# Approximate values from a learned model for materials that may not exist

rhombohedral NdHO (R3̄m)
functional: ML-DFT-HSE06
remark: 4f levels left out
predicted band gap E_g: 3.94 eV

KLaCdF6 (P3)
functional: ML-DFT-HSE06
predicted band gap E_g: 7.42 eV

cubic La₄Ge₃Se₁₂ (I4̄3m)
functional: ML-DFT-HSE06
predicted band gap E_g: 1.98 eV

monoclinic In₅Te₂PSe₆ (C2/m)
functional: ML-DFT-HSE06
predicted band gap E_g: 0.59 eV

tetragonal Y₅VSb₇Mo₂Au₈O₄₄ (P4mm)
functional: ML-DFT-HSE06
predicted band gap E_g: 1.69 eV

monoclinic SiCH₂Cl₃ (P2₁/c)
functional: ML-DFT-HSE06
predicted band gap E_g: 6.95 eV

trigonal Be₅Cu₂Si₂SnTe₃Se₉ (P3̄)
functional: ML-GW (G0W0@HSE06)
predicted band gap E_g: 1.48 eV

tetragonal ZnIn₂GeAs₄ (P4̄)
functional: ML-DFT-HSE06
predicted band gap E_g: 0.64 eV

Na3BiO4 (Pmn21)
functional: ML-DFT-HSE06
predicted band gap E_g: 2.80 eV

orthorhombic Ba₄CaMnSi₈Al₄O₂₈ (Fmm2)
functional: ML-PBE0
predicted band gap E_g: 5.45 eV

monoclinic Rb₈Li(CN₂)₃(N₃)₃ (P2₁/c)
functional: ML-DFT-HSE06
predicted band gap E_g: 4.36 eV

monoclinic NbPt₇ (C2/m)
functional: ML-DFT-HSE06
predicted band gap E_g: 0.00 eV

rhombohedral Na₆Th₂Cu₁₂Se₁₃ (R3)
functional: ML-DFT-HSE06
predicted band gap E_g: 1.82 eV

tetragonal Cs₂KMg₂F₇ (I4/mmm)
functional: ML-DFT-HSE06
predicted band gap E_g: 8.67 eV

RbIn5S8 (C2/m)
functional: ML-DFT-HSE06
predicted band gap E_g: 2.33 eV

orthorhombic SrZn₂Ge (Pnma)
functional: ML-DFT-HSE06
predicted band gap E_g: 0.00 eV

triclinic NaEuGeO₄ (P1̄)
functional: ML-DFT-HSE06
predicted band gap E_g: 3.53 eV

rhombohedral K₃ThCl₇ (R3c)
functional: ML-DFT-HSE06
predicted band gap E_g: 6.25 eV

monoclinic NaLaS₂ (C2/m)
functional: ML-DFT-HSE06
predicted band gap E_g: 3.21 eV

orthorhombic K₂CdCl₃F (Immm)
functional: ML-DFT-HSE06
predicted band gap E_g: 5.06 eV

trigonal RbB₅C₇N₄ (P3m1)
functional: ML-DFT-HSE06
predicted band gap E_g: 0.92 eV

monoclinic CsBa₆SrSb₅ (Cm)
functional: ML-G0W0 with spin-orbit coupling
predicted band gap E_g: 1.38 eV

CaAlIO6 (P42nm)
functional: ML-DFT-HSE06
predicted band gap E_g: 3.39 eV

hexagonal Co₄La₂O₉ (P6₃22)
functional: ML-DFT-HSE06
predicted band gap E_g: 3.08 eV

Be15HgGe16P32 (P-4)
functional: ML-DFT-HSE06
predicted band gap E_g: 1.54 eV

trigonal CsCaScF₆ (P3̄1c)
functional: ML-DFT-HSE06
predicted band gap E_g: 9.14 eV

trigonal NaNpSbO₆ (P312)
functional: ML-DFT-HSE06
predicted band gap E_g: 3.60 eV

rhombohedral Al₉Cr₃B₃RhO₂₄ (R3)
functional: ML-DFT-HSE06
predicted band gap E_g: 4.45 eV

monoclinic N₄H₁₀Cl₂S₂Zn (P2₁/c)
functional: ML-DFT-HSE06
predicted band gap E_g: 4.83 eV

POF3 (Pc)
functional: ML-DFT-HSE06
predicted band gap E_g: 8.83 eV

tetragonal LiEuBr₄ (I4₁/a)
functional: ML-DFT-HSE06
predicted band gap E_g: 1.10 eV

orthorhombic Cu₂HgMnS₄ (Pmn2₁)
functional: ML-DFT-HSE06
predicted band gap E_g: 0.00 eV